Task: estimate the ML-DFT-r2SCAN result for Pu2H2TeS (P-3m1).
Answer: product of electrical resistivity ρ and carrier mean free path λ 238 ×10⁻¹⁶ Ω m²